Formula	Method	Work of adhesion W_adh for rigid separation [J m-2]
Ag (111) contact to ML WSSe (S side down)	ML-r2SCAN+rVV10	0.65
monolayer GaTe on ZrC(100)	ML-r2SCAN+rVV10	0.44
Td-WTe2 contact to ML BiOBr	ML-r2SCAN+rVV10	0.21
Al (100) contact to ML SnO	ML-r2SCAN+rVV10	0.51
Cr (110) contact to ML BiOBr	ML-r2SCAN+rVV10	0.90
TiN (110) contact to ML ZrSe3	ML-r2SCAN+rVV10	2.28
VTe2 contact to ML PtS2	ML-r2SCAN+rVV10	0.29
monolayer PdS2 on Tl(0001)	ML-r2SCAN+rVV10	0.52
Zn (0001) contact to ML Bi2Te3	ML-r2SCAN+rVV10	0.45
PdBi2 contact to ML BiOI	ML-r2SCAN+rVV10	0.29
Ta (110) contact to ML h-BN	ML-r2SCAN+rVV10	0.32
monolayer WSe2 on Mo(111)	ML-r2SCAN+rVV10	1.30
HfTe2 contact to ML h-BN	ML-r2SCAN+rVV10	0.25
HfSiS contact to ML arsenene	ML-r2SCAN+rVV10	0.27
WSi2 (110) contact to ML BiOCl	ML-r2SCAN+rVV10	0.50
Ir (110) contact to ML MoSi2N4	ML-r2SCAN+rVV10	0.77
monolayer Bi2Se3 on W(110)	ML-r2SCAN+rVV10	4.90
Zn (0001) contact to ML ZrNCl	ML-r2SCAN+rVV10	0.31
Rh (100) contact to ML WSSe (Se side down)	ML-r2SCAN+rVV10	1.38
Cu (100) contact to ML PbI2	ML-r2SCAN+rVV10	0.48
monolayer ZrS2 on NiSi2(110)	ML-r2SCAN+rVV10	0.39
Ni (110) contact to ML BiOI	ML-r2SCAN+rVV10	0.91
monolayer WSSe (S side down) on Cu(110)	ML-r2SCAN+rVV10	1.00
monolayer ZrNCl on Pd(110)	ML-r2SCAN+rVV10	0.65
RhTe2 contact to ML GeS	ML-r2SCAN+rVV10	0.35
monolayer GeS on Cu(111)	ML-r2SCAN+rVV10	1.14
Cu (100) contact to ML BiOCl	ML-r2SCAN+rVV10	0.47
TiN (110) contact to ML h-BN	ML-r2SCAN+rVV10	0.73
monolayer PbI2 on RhTe2	ML-r2SCAN+rVV10	0.21
monolayer WSe2 on Au(110)	ML-r2SCAN+rVV10	0.75
VSe2 contact to ML MoSe2	ML-r2SCAN+rVV10	0.32
Ag (100) contact to ML Bi2Te3	ML-r2SCAN+rVV10	0.82